Machine-learning estimates for materials that may not exist (not simulated directly).

[ML-r2SCAN+rVV10 with HSE06 band edges] iridium(001) on calcium fluoride (110): barrier height ΦBn = 4.88 eV
[ML-r2SCAN+rVV10 with HSE06 band edges] Cr(110) on LiF(110) (rock salt structure): barrier height ΦBn = 5.23 eV
[ML-r2SCAN+rVV10 with HSE06 band edges] molybdenum(110) on lithium oxide (110): barrier height ΦBn = 2.91 eV
[ML-r2SCAN+rVV10 with HSE06 band edges] hafnium(0001) on lithium oxide (111): barrier height ΦBn = 4.21 eV